# Properties predicted by machine learning for possibly hypothetical materials

[ML-r2SCAN+rVV10] As2 Be1 Sr2 (Ibam, No. 72): estimated volume deformation potential of the band gap a_V = 1.81 eV
[ML-r2SCAN] Ba5MnIn3P7 (Cm): estimated volume deformation potential of the band gap a_V = 0.12 eV
[ML-r2SCAN+rVV10] Sr3HgTe4 (Cmmm): estimated volume deformation potential of the band gap a_V = -0.07 eV
[ML-r2SCAN] Ac1 Dy1 S3 (Pnma, No. 62) (remark: 4f levels left out): estimated volume deformation potential of the band gap a_V = 2.33 eV
[ML-r2SCAN+rVV10] Rb5SiP3 (Pnma): estimated volume deformation potential of the band gap a_V = -0.79 eV
[ML-r2SCAN] Ca1 Pd2 Sb2 Zr1 (I-42d, No. 122): estimated volume deformation potential of the band gap a_V = -0.15 eV
[ML-r2SCAN] B5 Ba1 Na1 O9 (P2_1/c, No. 14): estimated volume deformation potential of the band gap a_V = -5.53 eV
[ML-r2SCAN] N5 O2 Sm3 Ta2 (I2_12_12_1, No. 24) (remark: 4f levels left out): estimated volume deformation potential of the band gap a_V = 0.56 eV
[ML-r2SCAN+U] Al1 Cr3 O12 Rh1 (R-3, No. 148): estimated volume deformation potential of the band gap a_V = -0.02 eV
[ML-r2SCAN] ordered Ti0.75Hf0.25O2 (Immm, No. 71): estimated volume deformation potential of the band gap a_V = -2.05 eV
[ML-r2SCAN+rVV10] P1 Se3 Te1 Y1 (P-1, No. 2): estimated volume deformation potential of the band gap a_V = 2.65 eV
[ML-r2SCAN] Cs1 H2 O4 P1 (Fdd2, No. 43): estimated volume deformation potential of the band gap a_V = -4.82 eV
[ML-r2SCAN+U] Ge2 Lu1 O5 (Pbam, No. 55): estimated volume deformation potential of the band gap a_V = -3.11 eV
[ML-r2SCAN+rVV10] Ca3ScP3 (Pnma): estimated volume deformation potential of the band gap a_V = 1.62 eV
[ML-r2SCAN] Zn10Ga5Cu3Hg2S20 (I-42m): estimated volume deformation potential of the band gap a_V = -4.62 eV
[ML-r2SCAN+U] In1 Mg2 Mo1 O6 (I4/mmm, No. 139): estimated volume deformation potential of the band gap a_V = 0.21 eV